Q: What does ML-HSE06 with spin–orbit coupling give for the interface of InAlAs (68.75% In) with Al₀.₅₆₂₅Ga₀.₄₃₇₅As₀.₄₃₇₅Sb₀.₅₆₂₅, coherently strained to (001)-oriented GaSb (remark: this method failed a lab check)?
A: The barrier height for electrons going from In₀.₆₈₇₅Al₀.₃₁₂₅As to Al₀.₅₆₂₅Ga₀.₄₃₇₅As₀.₄₃₇₅Sb₀.₅₆₂₅ is 0.68 eV.

Task: estimate the ML-r²SCAN+rVV10 result for bilayer AgInP₂Se₆ (remark: this method failed a lab check).
Answer: energy per unit area required to separate the layers 0.266 J m-2

Task: estimate the ML-r²SCAN result for barium in tungsten at 600 K.
Answer: grain boundary segregation free energy -3.08 eV

Task: estimate the ML-r²SCAN result for Sr₃In₂Ga₂ (C2/m).
Answer: heat of formation -0.52 eV per atom

Q: What does ML-r²SCAN+rVV10 give for a rhombohedral LaAlO₃(101̄4)/HfS₃(001) junction (remark: this method failed a lab check)?
A: The work per unit area to separate the interface into two free surfaces is 0.38 J m-2.

Task: estimate the ML-r²SCAN+U and HSE06 result for BaMn2(VO4)2 (P1).
Answer: clamped-ion dielectric permittivity ε(∞) 3.91

Q: What does ML-r²SCAN give for the (010) surface of HfZrRuPtGe2 (Pmm2)?
A: The electron work function is 3.88 eV.

Q: What does ML-r²SCAN+rVV10 give for amorphous Mg₀.₅₄Zr₀.₄₆O₀.₅₄₂N₀.₆₁₂ (remark: a learned potential made the glass)?
A: The density (d) is 4.33 g/cm3.